Estimates for ideal, clean interfaces

- Pb(111) grown on Cr(111): estimated r2SCAN+rVV10 ideal work of separation (W_sep) 2.22 J/m2
- Pnnm NiSb2(010) on I41/a SrWO4(101): estimated r2SCAN+rVV10 (remark: this method failed a lab check: work of separation) ideal work of separation (W_sep) 0.39 J/m2
- V(110) on N-ended TaN(10−12) (tungsten carbide structure): estimated r2SCAN+rVV10 (remark: this method has passed no lab check, and failed one on pairs that react) separation work 4.43 J/m2
- Pr(0001) grown on TaTe₂(201̄): estimated r2SCAN+rVV10 ideal work of separation (W_sep) 1.95 J/m2
- Nd₂O₂S(0001) grown on RbDyO₂(101̄1): estimated r2SCAN+rVV10 ideal work of separation (W_sep) 0.72 J/m2
- La(111)/CuAl2-type Ta₂Si(112): estimated r2SCAN+rVV10 (remark: this method has passed no lab check, and failed one on pairs that react) separation work 2.92 J/m2
- Sn(110) grown on Ta₂B(101): estimated r2SCAN+rVV10 ideal work of separation (W_sep) 3.06 J/m2
- P63/mmc Be(0001) on P63/mmc AuSn(10-10): estimated r2SCAN+rVV10 ideal work of separation (W_sep) 1.36 J/m2
- InS(010) grown on Nd₂O₃(0001): estimated r2SCAN+rVV10 ideal work of separation (W_sep) 0.81 J/m2
- Y₃Ge₄(001) grown on Nb₃Ge(100): estimated r2SCAN+rVV10 ideal work of separation (W_sep) 2.94 J/m2
- HfW₂(111) grown on NbRu(101): estimated r2SCAN+rVV10 ideal work of separation (W_sep) 5.34 J/m2
- YNi₂(110) grown on cubic BN(110): estimated r2SCAN+rVV10 (remark: this method failed a lab check: work of separation) ideal work of separation (W_sep) 2.43 J/m2